Ca4Nb2O9 [No. 14], vacancy on the O sublattice by ML-DD-RSH-CAM (remark: further charges may be stable) → transition level above valence band (0/-1) 5.58 eV
TiMnSn3O9 [P-1] by ML-r2SCAN, quasi-harmonic to first order → mean linear thermal expansion at 300 K by r2SCAN 6.0 10⁻⁶/K
ZrCr2F8 [No. 22] by ML-r2SCAN+U → mean electron effective mass 6.2 m_e
Ti3CrC4 [No. 194] by ML-DFT-r2SCAN → phonon-limited resistivity at 300 K 57 μΩ cm